# Predictions of a model fitted to DFT

ML-HSE06 predicts that orthorhombic La₂SnSb (space group Immm) has a predicted electronic band gap of 0.00 eV. ML-PBEsol + SOC gives cubic Pd₃Bi (space group Pm3̄m) a bulk resistivity at room temperature of 37.7 micro-ohm cm. ML-HSE06 + SOC gives the interface of GaSb with InₓAl₁₋ₓAs (x = 0.375) grown on InP₀.₅₆₂₅Sb₀.₄₃₇₅(001) (remark: this method failed a lab check) a valence band offset of GaSb with respect to In₀.₃₇₅Al₀.₆₂₅As of 0.66 eV. ML-r²SCAN predicts that the W/amorphous ZrO₂ interface (remark: a learned potential made the glass; this method failed a lab check) has an effective work function of 4.04 eV. ML-r²SCAN predicts that triclinic Y₁₀Bi₈O₂₇ (space group P1) has a r2SCAN electronic dielectric constant of 4.56. ML-r2SCAN with HSE06 band edges gives Al substituting for Zn in tetragonal ZnSiP₂ (space group I4̄2d) (at the allowed chemical potentials that minimize its formation energy) (remark: further charges may be stable) a formation energy (E_F = E_g/2) of -0.01 eV. ML-r2SCAN+rVV10 predicts that an Au (110) contact to monolayer SnO has a work of separation without relaxation of 1.25 J/m². ML-r²SCAN gives triclinic LiRh₂Bi₂In₇ (space group P1̄) a predicted electronic band gap of 0.00 eV. ML-HSE06 on a learned potential's paths predicts that B diffusing interstitially in rhombohedral TlSc₃(BO₃)₄ (space group R32) (ion charge: 2, path: the easiest) has a migration energy barrier of 1.02 eV. ML-r2SCAN+rVV10 gives the (001) triclinic C₉H₂₄CoNP₂S surface (space group P1̄) an ionization potential of 3.58 eV. ML-HSE06 predicts that Cl on O's site in GdIn3O6 (space group Pca21) (remark: further charges may be stable) has a (0/+) level relative to the valence band maximum of 3.03 eV. ML-HSE06 predicts that Ca substituting for Na in tetragonal NaBH₄ (space group P4₂/nmc) (remark: further charges may be stable) has a (−/0) level relative to the valence band maximum of 7.45 eV. ML-r²SCAN gives the Ga₂AsP (110)/Ti₃Pd₅ interface an areal energy density of the interface of 0.34 J/m². ML-r²SCAN gives rhombohedral Ba₂IrAl (space group R3m) a predicted electronic band gap of 0.00 eV. ML-r²SCAN gives amorphous Si₀.₉₃Al₀.₀₇O₀.₂₅₁N₁.₁₄₃ (remark: a learned potential made the glass) a zero-frequency dielectric constant of 8.0. ML-HSE06 + SOC predicts that Hg0.1875Zn0.8125S0.75Te0.25/AlAs on GaAs(001) (remark: this method failed a lab check) has a conduction band offset of AlAs with respect to Hg₀.₁₈₇₅Zn₀.₈₁₂₅S₀.₇₅Te₀.₂₅ of 0.45 eV. ML-r²SCAN gives the Mg impurity in Cu at T = 600 K a grain-boundary segregation free energy ΔG_seg of -0.46 eV. ML-r2SCAN with HSE06's shift gives amorphous Ge21As10Si69 (remark: a learned potential made the glass; this method failed a lab check) a predicted Tauc-plot optical bandgap of 1.19 eV. an ML model of a dielectric-dependent hybrid + SOC predicts that the interface of LaGaₓSc₁₋ₓO₃ (x = 0.5) with CaZrO₃ grown on BaTiO₃(001) (remark: this method failed a lab check) has a conduction band offset of CaZrO₃ with respect to LaGa₀.₅Sc₀.₅O₃ of -0.86 eV. ML-r2SCAN+rVV10 gives a bilayer of Ta₂GeSe₆ (remark: this method failed a lab check) a separation work of 0.330 J/m². ML-r2SCAN+rVV10 with HSE06 band edges gives a vacant U site in rhombohedral K₃NaU₃S₈ (space group R3̄m) (remark: further charges may be stable) a (−/0) level relative to the valence band maximum of 1.08 eV. ML-r²SCAN gives benitoite-type KCaP₃O₉ (at a temperature of 300 K) a lattice thermal conductivity κ_l in the absence of isotopic disorder of 1.28 W m-1 K-1. ML-r2SCAN+rVV10 gives an Ag (110) contact to monolayer Bi₂Se₃ a work of separation without relaxation of 0.84 J/m². ML-r²SCAN predicts that tetragonal IrPdZnFe (space group P4mm) has a bare plasma frequency ω_pl of 4.40 eV.